These calculated values have been blurred a little, so none is exact.

With the approximate r2SCAN meta-GGA functional, the metastable (+4/+5) transition level above the valence band for the Y–C complex (Y_Zr–C_O) in monoclinic ordered Hf₀.₅Zr₀.₅O₂ (Pc, no. 7, an ordered alloy) (remark: C_O–Y_Zr(+5) has rearranged away from the named sites; C_O–Y_Zr(+5) may not be converged) works out to 2.8 eV.
The approximate r2SCAN meta-GGA functional places the metastable (+1/+2) double donor level above the valence band for the Ti–N complex (Ti_Hf–N_O) in monoclinic HfO₂ at 1.3 eV.
As for the Sc–F complex (Sc_Hf–F_O) in orthorhombic HfO₂ (Pca2₁, no. 29), the metastable (-2/-1) double acceptor level above the valence band with approximate r2SCAN meta-GGA comes out at about 4.49 eV.
For reference, the approximate r2SCAN meta-GGA metastable (-2/-1) double acceptor level above the valence band for C on O's site next to La on Hf's site in HfZrO4 (Pc, an ordered alloy) is about 2.97 eV.
Checked the approximate r2SCAN meta-GGA metastable (0/+1) donor level above the valence band for substitutional O on the As site (O_As) in ZB GaAs and got 0.2 eV.
